Predictions of a model fitted to DFT for real and hypothetical materials

an ML model of a learned potential run on non-crystalline 46.7TeO2-44.6SrO-8.7Y2O3 (mol%) finished: density ρ = 4.59 g/cm3
ML-HSE06 + spin-orbit coupling run on GaN/InN heterostructure, strained to GaN (10−10) (remark: this method failed a lab check) finished: barrier height for holes going from GaN to InN = -0.74 eV
ML-r2SCAN run on K solute in W at 600 K finished: GB segregation free energy = -2.72 eV
ML-r2SCAN+rVV10 run on non-crystalline La0.48Al0.29Hf0.23O0.693N0.615 (remark: a learned potential made the glass) finished: modulus of elasticity = 101 GPa
ML-r2SCAN+U+rVV10 run on MnCrF7 in Cccm finished: mh* = 6.1 m_e
ML-r2SCAN+rVV10 run on non-crystalline Sn27S57Te16 (remark: a learned potential made the glass) finished: density ρ = 4.15 g/cm3
ML-r2SCAN run on a-SiO2 with a Pb3Mo metal gate (remark: a learned potential made the glass; this method failed a lab check) finished: effective workfunction Φ_eff = 3.93 eV
ML-r2SCAN+U run on Rh2TeO6 in P42/mnm, no. 136 (remark: without LO-TO splitting) finished: highest optical phonon frequency at Γ = 755 cm-1